compound  symmetry  system  functional  remark  result
YGa2/CdS (0001) stack  -  -  ML-DFT-r2SCAN  -  interfacial energy γ -0.98 J/m^2
CaSiTeSe2  Pnma  (100) surface  ML-DFT-r2SCAN  -  surface energy per unit area 0.25 J/m^2
CaZnSc5  P4/mmm  -  ML-DFT-r2SCAN  -  Drude plasma frequency 2.04 eV
TiNi/SiGe (110) stack  -  -  ML-r²SCAN with HSE06 band edges  this method failed a lab check  electron barrier height 0.54 eV
CoB (001) [Pnma]/CuBSe2 (103) [I-42d] interface  -  -  ML-r²SCAN+rVV10  this method failed a lab check  work of interfacial separation 1.85 J/m^2
amorphous aluminum barium magnesium silicon oxynitride (Ba/(Al+Ba+Mg+Si) = 0.3, Mg/(Al+Ba+Mg+Si) = 0.19, Si/(Al+Ba+Mg+Si) = 0.11, N/(N+O) = 0.37)  -  -  ML-r²SCAN with HSE06's shift  a learned potential made the glass; this method failed a lab check  estimated optical band gap Eg from the Tauc plot 3.53 eV
amorphous B0.76Sn0.19In0.05O1.59  -  -  ML-DFT-r2SCAN  a learned potential made the glass  total dielectric constant (electronic + ionic) 5.94
amorphous Hf0.59Sc0.34B0.07O1.795  -  -  ML-r²SCAN+rVV10  a learned potential made the glass  volumetric mass density 7.39 g/cm³
Zr(0001) on N-ended Ta2N(11−21) (ε-Fe2N structure)  -  -  ML-r²SCAN+rVV10  this method failed a lab check  work of separation (WoS) 4.12 J/m^2
Co2Si on CdTe(110)  -  -  ML-DFT-r2SCAN  -  interfacial energy γ 1.60 J/m^2
R-3m La2GeI2(0001) on P63/mmc WSe2(0001)  -  -  ML-r²SCAN+rVV10 with HSE06 band edges  -  valence band lineup (La2GeI2 measured from WSe2) -0.03 eV
TiGe2/AlN (000-1) stack  -  -  ML-DFT-r2SCAN  -  interfacial energy γ 2.03 J/m^2
Al4RuC4  P6_3mc  -  ML-r²SCAN, quasi-harmonic to first order  -  r²SCAN orientation-averaged coefficient of linear thermal expansion at 300 K 5.1 ppm/°C
FePtInO5  R3m  (21-31) surface  ML-DFT-r2SCAN  -  surface energy per unit area 1.41 J/m^2
AlSb/InAs1−xSbx (x = 0.25) interface, pseudomorphic on GaSb(001)  -  -  ML-HSE06 with spin–orbit coupling  this method failed a lab check  conduction band lineup (InAs0.75Sb0.25 measured from AlSb) -1.34 eV
Bi8FeGe7Se20  P3m1  -  ML-DFT-HSE06  -  estimated band-gap energy 1.05 eV